crystal & method & remark & result \\
\hline
BaZrO$_{3}$/BaZr$_{x}$Sn$_{1-x}$O$_{3}$ (x = 0.5) heterojunction grown on BaHf$_{0.75}$Sn$_{0.25}$O$_{3}$(001) & an ML model of a dielectric-dependent hybrid + SOC & this method failed a lab check & barrier height for electrons going from BaZrO$_{3}$ to BaZr$_{0.5}$Sn$_{0.5}$O$_{3}$ 1.16 eV \\
β-(Al$_{x}$Ga$_{1-x}$)$_{2}$O$_{3}$ (x = 0.125)/β-Al$_{x}$In$_{1-x}$GaO$_{3}$ (x = 0.5) heterojunction grown on β-Al$_{0.5}$Ga$_{1.5}$O$_{3}$(010) & an ML model of a dielectric-dependent hybrid + SOC & this method failed a lab check & barrier height for electrons going from β-Al$_{0.25}$Ga$_{1.75}$O$_{3}$ to β-Al$_{0.5}$In$_{0.5}$GaO$_{3}$ -0.42 eV \\
Sr0.5Pb0.5TiO3/NaTaO3 on SrTiO3(001) & an ML model of a dielectric-dependent hybrid + SOC & this method failed a lab check & barrier height for electrons going from Sr$_{0.5}$Pb$_{0.5}$TiO$_{3}$ to NaTaO$_{3}$ 0.42 eV \\
SrSn$_{x}$Ge$_{1-x}$O$_{3}$ (x = 0.5)/SrSnO$_{3}$ heterojunction grown on NdScO$_{3}$(001) & an ML model of a dielectric-dependent hybrid + SOC & this method failed a lab check & barrier height for electrons going from SrSn$_{0.5}$Ge$_{0.5}$O$_{3}$ to SrSnO$_{3}$ 0.69 eV \\
β-(In$_{x}$Ga$_{1-x}$)$_{2}$O$_{3}$ (x = 0.25)/β-Al$_{x}$In$_{1-x}$GaO$_{3}$ (x = 0.5) heterojunction grown on β-Al$_{1.25}$Ga$_{0.75}$O$_{3}$(010) & an ML model of a dielectric-dependent hybrid + SOC & this method failed a lab check & barrier height for electrons going from β-In$_{0.5}$Ga$_{1.5}$O$_{3}$ to β-Al$_{0.5}$In$_{0.5}$GaO$_{3}$ 0.41 eV \\
La$_{x}$Bi$_{1-x}$YO$_{3}$ (x = 0.5)/PbHfO$_{3}$ heterojunction grown on KTaO$_{3}$(001) & an ML model of a dielectric-dependent hybrid + SOC & this method failed a lab check & barrier height for electrons going from La$_{0.5}$Bi$_{0.5}$YO$_{3}$ to PbHfO$_{3}$ -1.24 eV \\
β-(In$_{x}$Ga$_{1-x}$)$_{2}$O$_{3}$ (x = 0.25)/β-Al$_{1.25}$In$_{0.25}$Ga$_{0.5}$O$_{3}$ heterojunction grown on β-AlIn$_{0.25}$Ga$_{0.75}$O$_{3}$($\bar{2}$01) & an ML model of a dielectric-dependent hybrid + SOC & this method failed a lab check & barrier height for electrons going from β-In$_{0.5}$Ga$_{1.5}$O$_{3}$ to β-Al$_{1.25}$In$_{0.25}$Ga$_{0.5}$O$_{3}$ 0.94 eV \\
K0.5Ag0.5Ta0.5Nb0.5O3/SrHfO3, pseudomorphic on BiAl0.75Sc0.25O3(001) & an ML model of a dielectric-dependent hybrid + SOC & this method failed a lab check & barrier height for electrons going from K$_{0.5}$Ag$_{0.5}$Ta$_{0.5}$Nb$_{0.5}$O$_{3}$ to SrHfO$_{3}$ 2.66 eV \\
LaScO3/K0.5Ag0.5NbO3 on BiScO3(001) & an ML model of a dielectric-dependent hybrid + SOC & this method failed a lab check & barrier height for electrons going from LaScO$_{3}$ to K$_{0.5}$Ag$_{0.5}$NbO$_{3}$ -3.11 eV \\
LaScO3/La0.5Y0.5ScO3 on SrTiO3(001) & an ML model of a dielectric-dependent hybrid + SOC & this method failed a lab check & barrier height for electrons going from LaScO$_{3}$ to La$_{0.5}$Y$_{0.5}$ScO$_{3}$ 0.09 eV \\
β-AlGaO3/β-Al1.5Ga0.5O3 on β-In0.25Ga1.75O3(001) & an ML model of a dielectric-dependent hybrid + SOC & this method failed a lab check & barrier height for electrons going from β-AlGaO$_{3}$ to β-Al$_{1.5}$Ga$_{0.5}$O$_{3}$ 0.35 eV \\
SrZrO3/NaNbO3 on CaZr0.75Ti0.25O3(001) & an ML model of a dielectric-dependent hybrid + SOC & this method failed a lab check & barrier height for electrons going from SrZrO$_{3}$ to NaNbO$_{3}$ -2.14 eV \\
β-Al0.25In0.25Ga1.5O3/β-Al1.25Ga0.75O3 on β-Al1.25In0.5Ga0.25O3(010) & an ML model of a dielectric-dependent hybrid + SOC & this method failed a lab check & barrier height for electrons going from β-Al$_{0.25}$In$_{0.25}$Ga$_{1.5}$O$_{3}$ to β-Al$_{1.25}$Ga$_{0.75}$O$_{3}$ 1.27 eV \\
β-Al$_{1.5}$In$_{0.25}$Ga$_{0.25}$O$_{3}$/β-(Al$_{x}$Ga$_{1-x}$)$_{2}$O$_{3}$ (x = 0.625) heterojunction grown on β-Al$_{0.25}$Ga$_{1.75}$O$_{3}$(001) & an ML model of a dielectric-dependent hybrid + SOC & this method failed a lab check & barrier height for electrons going from β-Al$_{1.5}$In$_{0.25}$Ga$_{0.25}$O$_{3}$ to β-Al$_{1.25}$Ga$_{0.75}$O$_{3}$ 0.23 eV \\
AgTaO$_{3}$/Ba$_{x}$Pb$_{1-x}$TiO$_{3}$ (x = 0.5) heterojunction grown on SrZr$_{0.25}$Ti$_{0.75}$O$_{3}$(001) & an ML model of a dielectric-dependent hybrid + SOC & this method failed a lab check & barrier height for electrons going from AgTaO$_{3}$ to Ba$_{0.5}$Pb$_{0.5}$TiO$_{3}$ -0.37 eV \\
β-In0.5Ga1.5O3/β-AlIn0.5Ga0.5O3 on β-Al0.5In0.25Ga1.25O3(010) & an ML model of a dielectric-dependent hybrid + SOC & this method failed a lab check & barrier height for electrons going from β-In$_{0.5}$Ga$_{1.5}$O$_{3}$ to β-AlIn$_{0.5}$Ga$_{0.5}$O$_{3}$ 0.53 eV \\
Sr0.5Ca0.5HfO3/PbSnO3 on NaNbO3(001) & an ML model of a dielectric-dependent hybrid + SOC & this method failed a lab check & barrier height for electrons going from Sr$_{0.5}$Ca$_{0.5}$HfO$_{3}$ to PbSnO$_{3}$ -2.38 eV \\
β-(In$_{x}$Ga$_{1-x}$)$_{2}$O$_{3}$ (x = 0.125)/β-AlIn$_{x}$Ga$_{1-x}$O$_{3}$ (x = 0.5) heterojunction grown on β-Al$_{0.25}$In$_{0.25}$Ga$_{1.5}$O$_{3}$($\bar{2}$01) & an ML model of a dielectric-dependent hybrid + SOC & this method failed a lab check & barrier height for electrons going from β-In$_{0.25}$Ga$_{1.75}$O$_{3}$ to β-AlIn$_{0.5}$Ga$_{0.5}$O$_{3}$ 0.37 eV \\
Sr0.5Ca0.5TiO3/YScO3 on KTaO3(001) & an ML model of a dielectric-dependent hybrid + SOC & this method failed a lab check & barrier height for electrons going from Sr$_{0.5}$Ca$_{0.5}$TiO$_{3}$ to YScO$_{3}$ 2.90 eV \\
LaGa$_{x}$Sc$_{1-x}$O$_{3}$ (x = 0.75)/K$_{0.5}$Ag$_{0.5}$Nb$_{0.75}$Sb$_{0.25}$O$_{3}$ heterojunction grown on KNb$_{0.75}$Sb$_{0.25}$O$_{3}$(001) & an ML model of a dielectric-dependent hybrid + SOC & this method failed a lab check & barrier height for electrons going from LaGa$_{0.75}$Sc$_{0.25}$O$_{3}$ to K$_{0.5}$Ag$_{0.5}$Nb$_{0.75}$Sb$_{0.25}$O$_{3}$ -3.27 eV \\
PbSn$_{x}$Ti$_{1-x}$O$_{3}$ (x = 0.5)/Sr$_{x}$Pb$_{1-x}$SnO$_{3}$ (x = 0.5) heterojunction grown on CaZrO$_{3}$(001) & an ML model of a dielectric-dependent hybrid + SOC & this method failed a lab check & barrier height for electrons going from PbSn$_{0.5}$Ti$_{0.5}$O$_{3}$ to Sr$_{0.5}$Pb$_{0.5}$SnO$_{3}$ -0.11 eV \\
β-Al$_{1.25}$In$_{0.5}$Ga$_{0.25}$O$_{3}$/β-AlIn$_{x}$Ga$_{1-x}$O$_{3}$ (x = 0.25) heterojunction grown on β-Al$_{1.25}$Ga$_{0.75}$O$_{3}$(010) & an ML model of a dielectric-dependent hybrid + SOC & this method failed a lab check & barrier height for electrons going from β-Al$_{1.25}$In$_{0.5}$Ga$_{0.25}$O$_{3}$ to β-AlIn$_{0.25}$Ga$_{0.75}$O$_{3}$ 0.30 eV \\
β-Al0.25In0.25Ga1.5O3/β-AlIn0.25Ga0.75O3 on β-In0.25Ga1.75O3(010) & an ML model of a dielectric-dependent hybrid + SOC & this method failed a lab check & barrier height for electrons going from β-Al$_{0.25}$In$_{0.25}$Ga$_{1.5}$O$_{3}$ to β-AlIn$_{0.25}$Ga$_{0.75}$O$_{3}$ 0.60 eV \\
β-In$_{2}$O$_{3}$/β-(Al$_{x}$Ga$_{1-x}$)$_{2}$O$_{3}$ (x = 0.625) heterojunction grown on β-Al$_{0.25}$Ga$_{1.75}$O$_{3}$(001) & an ML model of a dielectric-dependent hybrid + SOC & this method failed a lab check & barrier height for electrons going from β-In$_{2}$O$_{3}$ to β-Al$_{1.25}$Ga$_{0.75}$O$_{3}$ 2.29 eV \\
KTaO$_{3}$/YSc$_{x}$In$_{1-x}$O$_{3}$ (x = 0.25) heterojunction grown on NaNbO$_{3}$(001) & an ML model of a dielectric-dependent hybrid + SOC & this method failed a lab check & barrier height for electrons going from KTaO$_{3}$ to YSc$_{0.25}$In$_{0.75}$O$_{3}$ 2.05 eV \\
β-(In$_{x}$Ga$_{1-x}$)$_{2}$O$_{3}$ (x = 0.25)/β-AlIn$_{x}$Ga$_{1-x}$O$_{3}$ (x = 0.5) heterojunction grown on β-Al$_{1.25}$In$_{0.25}$Ga$_{0.5}$O$_{3}$(010) & an ML model of a dielectric-dependent hybrid + SOC & this method failed a lab check & barrier height for electrons going from β-In$_{0.5}$Ga$_{1.5}$O$_{3}$ to β-AlIn$_{0.5}$Ga$_{0.5}$O$_{3}$ 0.54 eV \\
Na0.5Ag0.5NbO3/BiAlO3 on LaAl0.75Sc0.25O3(001) & an ML model of a dielectric-dependent hybrid + SOC & this method failed a lab check & barrier height for electrons going from Na$_{0.5}$Ag$_{0.5}$NbO$_{3}$ to BiAlO$_{3}$ 0.35 eV \\
Sr$_{x}$Ca$_{1-x}$ZrO$_{3}$ (x = 0.5)/SrSnO$_{3}$ heterojunction grown on BaHf$_{0.25}$Ti$_{0.75}$O$_{3}$(001) & an ML model of a dielectric-dependent hybrid + SOC & this method failed a lab check & barrier height for electrons going from Sr$_{0.5}$Ca$_{0.5}$ZrO$_{3}$ to SrSnO$_{3}$ -1.87 eV \\
BaZr$_{x}$Ti$_{1-x}$O$_{3}$ (x = 0.75)/La$_{x}$Y$_{1-x}$InO$_{3}$ (x = 0.5) heterojunction grown on YLuO$_{3}$(001) & an ML model of a dielectric-dependent hybrid + SOC & this method failed a lab check & barrier height for electrons going from BaZr$_{0.75}$Ti$_{0.25}$O$_{3}$ to La$_{0.5}$Y$_{0.5}$InO$_{3}$ 0.74 eV \\
CaSnO$_{3}$/SrHf$_{x}$Ti$_{1-x}$O$_{3}$ (x = 0.5) heterojunction grown on SrTiO$_{3}$(001) & an ML model of a dielectric-dependent hybrid + SOC & this method failed a lab check & barrier height for electrons going from CaSnO$_{3}$ to SrHf$_{0.5}$Ti$_{0.5}$O$_{3}$ 0.22 eV \\
PbZr$_{x}$Ti$_{1-x}$O$_{3}$ (x = 0.75)/BiAlO$_{3}$ heterojunction grown on SrTiO$_{3}$(001) & an ML model of a dielectric-dependent hybrid + SOC & this method failed a lab check & barrier height for electrons going from PbZr$_{0.75}$Ti$_{0.25}$O$_{3}$ to BiAlO$_{3}$ -0.71 eV \\
β-AlGaO$_{3}$/β-(Al$_{x}$Ga$_{1-x}$)$_{2}$O$_{3}$ (x = 0.75) heterojunction grown on β-Ga$_{2}$O$_{3}$($\bar{2}$01) & an ML model of a dielectric-dependent hybrid + SOC & this method failed a lab check & barrier height for electrons going from β-AlGaO$_{3}$ to β-Al$_{1.5}$Ga$_{0.5}$O$_{3}$ 0.38 eV \\